Rough figures, taken from calculations and perturbed at random.

The predicted change in n-type Schottky barrier height for the Sn_Si defect coordinated to 3 Ti and 3 Si at site 1 in plane 1 of Si/a-Ti₀.₅₀Si₀.₅₀ junction sample 11, using approximate HSE06 (Ansatz, unrelaxed, spin orbit: False), is about -0.05 eV.
Using approximate DFT-r2SCAN, we find that the (0/-1) acceptor level above the valence band for Nb on Zr's site next to interstitial H in monoclinic ZrO2 (P21/c) is 3.39 eV.
This section concerns substitutional Si on the Al or Ga site at the Al₀.₂₅Ga₀.₇₅As/GaAs(001) heterointerface (1.56×10¹⁴ per cm²), whose segregation energy from bulk GaAs in approximate DFT-r2SCAN is 0.00 eV.
Result for Mo₀.₂₅W₀.₇₅S₂/PtTeS bilayer, approximate r2SCAN+rVV10 with HSE06 band edges level, conduction-band offset (Mo₀.₂₅W₀.₇₅S₂ minus PtTeS): 1.83 eV.
